Machine-learning estimates, not calculations

CoPt(001) (P4/mmm) deposited on La2O2Te(102) (I4/mmm); estimated r2SCAN+rVV10 (remark: this method failed a lab check: work of separation); work of separation: 1.3 J/m²
YF3(111) covered by Fe(110); estimated r2SCAN+rVV10 (remark: this method failed a lab check: a work of adhesion's change between two substrates); work of separation: 0.9 J/m²
ScTaO4(11-1) (P2/c) deposited on YN(100) (Fm-3m); estimated r2SCAN+rVV10; work of separation: 1.4 J/m²
BaAl2O4(0001) (P6322) deposited on SnO(001) (P4/nmm); estimated r2SCAN+rVV10; work of separation: 0.4 J/m²
ZrC(100) (Fm-3m) deposited on OsAl2(101) (I4/mmm); estimated r2SCAN+rVV10 (remark: this method failed a lab check: work of separation); work of separation: 2.5 J/m²
ZrS(001) (P4/nmm) deposited on Cs(110) (Im-3m); estimated r2SCAN+rVV10; work of separation: 0.5 J/m²
Pmmn Ag3Sn(001) on P-6m2 LiPd(10-11); estimated r2SCAN+rVV10; work of separation: 2.1 J/m²
Pm-3m BaNbO3(100) on P-4m2 InGaAs2(001) [zincblende (100)]; estimated r2SCAN+rVV10 (remark: this method failed a lab check: work of separation); work of separation: 1.4 J/m²